Surrogate-model predictions

compound & space group & system & functional & remark & result \\
\hline
β-gallium oxide & - & arsenic-gallium pair (As$_\text{O}$–Ga$_\text{i}$) & ML-estimated HSE06 & - & binding energy ((As$_\text{O}$-Ga$_\text{i}$) (q = +2) from As$_\text{O}$ (q = -1) + Ga$_\text{i}$ (q = +3), positive means attraction) 2.02 eV \\
monoclinic hafnium oxide & P2$_{1}$/c & hafnium-lanthanum pair (HfO–LaHf) & ML-estimated HSE06 & - & binding energy ((Hf$_\text{O}$-La$_\text{Hf}$) (q = -2) from Hf$_\text{O}$ (q = -1) + La$_\text{Hf}$ (q = -1), positive means attraction) 0.44 eV \\
monoclinic IGZO & P2/m & scandium-tungsten pair (ScZn–WIn), alloy with ordered site occupancy & ML-estimated HSE06 & - & binding energy ((Sc$_\text{Zn}$-W$_\text{In}$) (q = +3) from Sc$_\text{Zn}$ (q = +1) + W$_\text{In}$ (q = +2), positive means attraction) -0.46 eV \\
rutile germanium dioxide & P4$_{2}$/mnm & antimony-yttrium pair (SbGe–YGe) & estimated HSE06 & - & binding energy ((Sb$_\text{Ge}$-Y$_\text{Ge}$) (q = 0) from Sb$_\text{Ge}$ (q = +1) + Y$_\text{Ge}$ (q = -1), positive means attraction) 0.43 eV \\
tetragonal strontium titanate & I4/mcm & indium-fluorine pair (In$_\text{Sr}$–F$_\text{i}$) & estimated HSE06 & shallow levels aren't counted & (0/1+) donor level above the valence band 0.68 eV \\
h-boron nitride & - & indium-tin pair (InB–SnB) & surrogate HSE06 & shallow levels aren't counted & (1-/1+) transition level above the valence band 3.32 eV \\
monoclinic HZO & Pc & iron-silicon pair (FeZr–SiHf), alloy with ordered site occupancy & ML-HSE06 & - & binding energy ((Fe$_\text{Zr}$-Si$_\text{Hf}$) (q = -4) from Fe$_\text{Zr}$ (q = -2) + Si$_\text{Hf}$ (q = -2), positive means attraction) -0.24 eV \\
hafnon (hafnium silicate) & - & indium-tungsten pair (InHf–WSi) & estimated HSE06 & shallow levels aren't counted & (4-/3-) transition level above the valence band 7.12 eV \\